La5AgHg2 (space group I4/mmm), neutral Hg vacancy, Hg-rich by ML-r2SCAN meta-GGA => defect formation energy 1.68 eV
triclinic Ge4 O10 Sn1 (space group #2), V_O^{0}, O-rich limit by ML-r2SCAN meta-GGA => defect formation energy 4.40 eV
trigonal F6 Li1 Ti1 Tl1 (space group #149), V_Ti^{0}, Ti-rich limit by ML-r2SCAN meta-GGA => defect formation energy 15.03 eV
hexagonal Ac3 B1 O9 W1 (space group #173), V_W^{0}, W-rich limit by ML-r2SCAN meta-GGA => defect formation energy 14.80 eV
monoclinic Ir1 Mg2 O6 Ru1 (space group #12), V_Ru^{0}, Ru-rich limit by ML-r2SCAN meta-GGA => defect formation energy 3.33 eV
cubic Fe1 Ga3 (space group #221), V_Fe^{0}, Fe-rich limit by ML-r2SCAN meta-GGA => defect formation energy 0.70 eV
trigonal Co1 Ir2 Mg6 (space group #164), V_Mg^{0}, Mg-rich limit by ML-r2SCAN meta-GGA => defect formation energy 1.16 eV
triclinic Cr1 La2 Mg1 O6 (space group #2), V_O^{0}, O-rich limit by ML-r2SCAN+U => defect formation energy 3.67 eV
C12H11FeNO5S (space group P-1), neutral C vacancy, C-rich by ML-r2SCAN meta-GGA => defect formation energy 0.16 eV
orthorhombic Ag1 Ca1 In2 (space group #63), V_Ca^{0}, Ca-rich limit by ML-r2SCAN meta-GGA => defect formation energy 2.26 eV
tetragonal Al10 Ge5 S3 Se2 (space group #122), V_Ge^{0}, Ge-rich limit by ML-r2SCAN+rVV10 => defect formation energy 2.80 eV
triclinic C12H12N2O16Yb2 (space group #2), V_N^{0}, N-rich limit by ML-r2SCAN meta-GGA => defect formation energy 1.77 eV